Estimated by a model fitted to DFT

ML-estimated r²SCAN+rVV10 predicts that cubic NdSe (100)/δ-UO3 (100) (remark: this method failed a lab check: work of separation) has an ideal work of separation (W_sep) of 2.29 J/m2.
ML-estimated r²SCAN+rVV10 predicts that B2 YAg (100)/hexagonal Nb5N6 (10-10) has an ideal work of separation (W_sep) of 4.66 J/m2.
ML-estimated r²SCAN+rVV10 gives A15 Cr3Si (110)/monoclinic LaTaO4 (100) (remark: this method failed a lab check: work of separation) an ideal work of separation (W_sep) of 1.87 J/m2.
ML-estimated r²SCAN+rVV10 predicts that hexagonal NbN (10-11)/tetragonal CoSn2 (100) has an ideal work of separation (W_sep) of 2.53 J/m2.
ML-estimated r²SCAN+rVV10 predicts that Fm-3m Rh2P(100) on F-43m ZrCoBi(100) (remark: this method failed a lab check: work of separation) has an ideal work of separation (W_sep) of 3.67 J/m2.
ML-estimated r²SCAN+rVV10 gives Fddd Sc2Te3(001) on Pnma LaLuO3(001) an ideal work of separation (W_sep) of 1.55 J/m2.
ML-estimated r²SCAN+rVV10 gives TiSi2 (010) [Cmcm]/orthorhombic TiGe2 (010) an ideal work of separation (W_sep) of 2.81 J/m2.
ML-estimated r²SCAN+rVV10 gives hexagonal Ti5Si3 (10-11)/orthorhombic YGe3 (010) an ideal work of separation (W_sep) of 3.37 J/m2.
ML-estimated r²SCAN+rVV10 predicts that Fm-3m LiBr(100) on Pnma YCuS2(100) has an ideal work of separation (W_sep) of 0.5 J/m2.
ML-estimated r²SCAN+rVV10 gives Fm-3m DyH2(111) on P63/mmc K3Sb(10-10) (remark: this method failed a lab check: work of separation) an ideal work of separation (W_sep) of 0.45 J/m2.
ML-estimated r²SCAN+rVV10 gives hexagonal Ni3N (10-11)/cubic ScPt3 (100) an ideal work of separation (W_sep) of 4.08 J/m2.
ML-estimated r²SCAN+rVV10 gives CsCl-type SmRh (100)/tetragonal ZnGeAs2 (110) (remark: this method failed a lab check: work of separation) an ideal work of separation (W_sep) of 2.65 J/m2.
ML-estimated r²SCAN+rVV10 gives Pmn21 AgCu2PS4(010) on R-3m NaScO2(0001) an ideal work of separation (W_sep) of 0.43 J/m2.
ML-estimated r²SCAN+rVV10 gives cubic Ag2O (110)/cubic BaO (100) an ideal work of separation (W_sep) of 1.26 J/m2.
ML-estimated r²SCAN+rVV10 predicts that cubic RhSi (110)/hexagonal Dy (10-10) has an ideal work of separation (W_sep) of 3.37 J/m2.
ML-estimated r²SCAN+rVV10 predicts that C-type Pr2O3 (110)/monoclinic LaTaO4 (100) has an ideal work of separation (W_sep) of 2 J/m2.
ML-estimated r²SCAN+rVV10 predicts that B2 TbMg (100)/bcc Cs (100) has an ideal work of separation (W_sep) of 0.6 J/m2.
ML-estimated r²SCAN+rVV10 gives I4/mmm In(110) on R-3m RbHoO2(10-11) (remark: this method failed a lab check: work of separation) an ideal work of separation (W_sep) of 0.51 J/m2.
ML-estimated r²SCAN+rVV10 predicts that P-3m1 CaCd2P2(10-11) on Pnma PbCl2(001) has an ideal work of separation (W_sep) of 0.46 J/m2.
ML-estimated r²SCAN+rVV10 predicts that P-3m1 CaI2(0001) on F-43m SiC(110) has an ideal work of separation (W_sep) of 0.23 J/m2.
ML-estimated r²SCAN+rVV10 predicts that P63/mmc Zr(10-11) on P-62m TaN(10-10) has an ideal work of separation (W_sep) of 5.24 J/m2.
ML-estimated r²SCAN+rVV10 predicts that fcc Cu (111)/tetragonal CdZnTe2 (100) [zincblende (110)] (remark: this method failed a lab check: work of separation) has an ideal work of separation (W_sep) of 1.17 J/m2.
ML-estimated r²SCAN+rVV10 gives hexagonal Zr5Si3 (10-10)/cubic Ta3Al2C (110) an ideal work of separation (W_sep) of 3.7 J/m2.
ML-estimated r²SCAN+rVV10 predicts that tetragonal Ti5Te4 (100)/orthorhombic BaAu2P4 (001) (remark: this method failed a lab check: work of separation) has an ideal work of separation (W_sep) of 1.29 J/m2.
ML-estimated r²SCAN+rVV10 gives tetragonal TiSb2 (110)/rhombohedral AlF3 (0001) (remark: this method failed a lab check: work of separation) an ideal work of separation (W_sep) of 0.57 J/m2.
ML-estimated r²SCAN+rVV10 predicts that Hf (0001) in contact with La-terminated La2SiO5 (010) (X1 oxyorthosilicate structure) (remark: this method failed a lab check: a work of adhesion's change between two substrates) has a separation work of 1.86 J/m2.
ML-estimated r²SCAN+rVV10 predicts that R-3m Sb(0001) on I4/mmm BaO2(001) (remark: this method failed a lab check: work of separation) has an ideal work of separation (W_sep) of 0.39 J/m2.
ML-estimated r²SCAN+rVV10 gives α-Ti3SiC2 (0001)/cubic BP (111)B (remark: this method failed a lab check: work of separation) an ideal work of separation (W_sep) of 3.97 J/m2.
ML-estimated r²SCAN+rVV10 predicts that fcc Au (100)/tetragonal Pt3Ge (101) has an ideal work of separation (W_sep) of 2.64 J/m2.
ML-estimated r²SCAN+rVV10 gives InSe (0001) [P63/mmc]/orthorhombic SrGd2O4 (001) an ideal work of separation (W_sep) of 0.33 J/m2.
ML-estimated r²SCAN+rVV10 gives CsCl-type NdCd (100)/marcasite-type NiSb2 (010) an ideal work of separation (W_sep) of 2.72 J/m2.
ML-estimated r²SCAN+rVV10 predicts that cubic MgAu (100)/cubic TiIr3 (100) has an ideal work of separation (W_sep) of 3.52 J/m2.